Estimates for ideal, clean interfaces

Fm-3m YSe(100) on Fd-3m NdPt2(100); ML-predicted r2SCAN+rVV10; work of separation per unit area: 2.15 J/m²
trigonal IrGe4 (10-11) on top of hexagonal BaAgP (10-10); ML-predicted r2SCAN+rVV10 (remark: this method failed a lab check: work of separation); work of separation per unit area: 0.98 J/m²
Pnnm Zr2Se(100) on Pm-3m HoTl(110); ML-predicted r2SCAN+rVV10; work of separation per unit area: 1.81 J/m²
hexagonal Zr (10-10) on top of hexagonal NiAs (10-11); ML-predicted r2SCAN+rVV10; work of separation per unit area: 4.01 J/m²
Fm-3m Co(110) on Pnma Sn2S3(001); ML-predicted r2SCAN+rVV10 (remark: this method failed a lab check: work of separation); work of separation per unit area: 2.07 J/m²
hexagonal Lu (10-10) on top of tetragonal Fe2B (001); ML-predicted r2SCAN+rVV10; work of separation per unit area: 4.06 J/m²
cubic Cr (100) on top of cubic Cr3Si (110); ML-predicted r2SCAN+rVV10; work of separation per unit area: 4.75 J/m²
tetragonal CuAu (101) on top of rhombohedral ZnCO3 (10-14); ML-predicted r2SCAN+rVV10 (remark: this method failed a lab check: work of separation); work of separation per unit area: 0.76 J/m²
tetragonal TiH2 (101) on top of rhombohedral SnSb2Te4 (0001); ML-predicted r2SCAN+rVV10 (remark: this method failed a lab check: work of separation); work of separation per unit area: 0.64 J/m²
Pm-3m YZn(100) on I41/amd WB(001); ML-predicted r2SCAN+rVV10; work of separation per unit area: 3.63 J/m²
C2/m TiO(20-1) on Pm-3m SrZrO3(100); ML-predicted r2SCAN+rVV10 (remark: this method failed a lab check: work of separation); work of separation per unit area: 2.32 J/m²
orthorhombic Ni2Ge (100) on top of rhombohedral Th3N4 (01-15); ML-predicted r2SCAN+rVV10 (remark: this method failed a lab check: work of separation); work of separation per unit area: 1.78 J/m²
orthorhombic GdAlO3 (100) on top of rhombohedral GaF3 (01-12); ML-predicted r2SCAN+rVV10; work of separation per unit area: 2.11 J/m²
orthorhombic Cu2GeTe3 (010) on top of tetragonal HgI2 (001); ML-predicted r2SCAN+rVV10 (remark: this method failed a lab check: work of separation); work of separation per unit area: 0.25 J/m²
cubic TbMg (100) on top of orthorhombic ZnCl2 (100); ML-predicted r2SCAN+rVV10 (remark: this method failed a lab check: work of separation); work of separation per unit area: 2.15 J/m²
orthorhombic TaB (001) on top of cubic TbAs (100); ML-predicted r2SCAN+rVV10; work of separation per unit area: 2.12 J/m²
monoclinic Ni3Sn4 (100) on top of cubic NdB6 (111); ML-predicted r2SCAN+rVV10; work of separation per unit area: 2.06 J/m²
tetragonal NbIr (100) on top of tetragonal ZnF2 (100); ML-predicted r2SCAN+rVV10 (remark: this method failed a lab check: work of separation); work of separation per unit area: 2.23 J/m²
Fm-3m HoAs(100) on Pnma BaH2(100); ML-predicted r2SCAN+rVV10 (remark: this method failed a lab check: work of separation); work of separation per unit area: 1.08 J/m²
rhombohedral BaSnF6 (11-20) on top of orthorhombic Sr3SiO (100); ML-predicted r2SCAN+rVV10; work of separation per unit area: 0.88 J/m²
berlinite-structured GaPO4 (01−12)–Sc (0001) interface; ML-predicted r2SCAN+rVV10 (remark: this method failed a lab check: a work of adhesion's change between two substrates); interface separation energy: 2.92 J/m²
tetragonal FePt (101) on top of rhombohedral RbTmS2 (10-14); ML-predicted r2SCAN+rVV10 (remark: this method failed a lab check: work of separation); work of separation per unit area: 1.36 J/m²
cubic Nb3Sn (110) on top of cubic GeTe (110); ML-predicted r2SCAN+rVV10 (remark: this method failed a lab check: work of separation); work of separation per unit area: 3.36 J/m²
cubic LaPt2 (111) on top of cubic TiRu (111); ML-predicted r2SCAN+rVV10; work of separation per unit area: 3.47 J/m²
hexagonal PtSn (10-10) on top of orthorhombic CoAsS (120); ML-predicted r2SCAN+rVV10 (remark: this method failed a lab check: work of separation); work of separation per unit area: 1.21 J/m²
Fm-3m HfC(100) on Pm-3m ScRh3(110); ML-predicted r2SCAN+rVV10; work of separation per unit area: 3.2 J/m²
tetragonal BaHCl (001) on top of tetragonal Cu2CdSiTe4 (001); ML-predicted r2SCAN+rVV10; work of separation per unit area: 0.36 J/m²
tetragonal CaHI (001) on top of rhombohedral Sr3V2O8 (0001); ML-predicted r2SCAN+rVV10; work of separation per unit area: 0.25 J/m²
MnP-structured NiSi (210)–Ti (0001) interface; ML-predicted r2SCAN+rVV10 (remark: this method has passed no lab check, and failed one on pairs that react); interface separation energy: 4.38 J/m²
hexagonal MoN (11-20) on top of cubic ZrIr3 (111); ML-predicted r2SCAN+rVV10; work of separation per unit area: 4.48 J/m²
CuAu(101) on NaCl(110) (rock salt structure); ML-predicted r2SCAN+rVV10 (remark: this method failed a lab check: a work of adhesion's change between two substrates); interface separation energy: 0.48 J/m²
orthorhombic Pt2Ge3 (100) on top of cubic LaH2 (111); ML-predicted r2SCAN+rVV10; work of separation per unit area: 2.37 J/m²